Cu2MgSnSe4 in I-4, Cr on Cu's site by ML-r2SCAN with HSE06 band edges (remark: further charges may be stable) => (0/+1) thermodynamic transition level above the valence band edge 0.8 eV
non-crystalline Ga29.2Mg14.8Al2.3O36.4N17.2 by an ML model of a learned potential => density 3.9 g/cc
rhombohedral BiAl3Te3 in R-3m, #166 by ML-r2SCAN+rVV10 => bulk modulus 25 GPa
cubic zinc orthogermanate in Fd-3m, #227, (331) facet by ML-r2SCAN+rVV10 => ionization energy 6.7 eV
NaTlSe2 in Fd-3m by ML-G0W0 with spin-orbit coupling => predicted electronic band gap 1.0 eV
CuBaO2 in P2/m by ML-r2SCAN (remark: without LO-TO splitting) => ω_max(Γ) 559 1/cm
Zr4SiN2 in Cmcm by ML-PBEsol => formation energy -1.4 eV/atom
amorphous Mg37Ge19Te44 by ML-r2SCAN+rVV10 (remark: a learned potential made the glass) => density 4.5 g/cc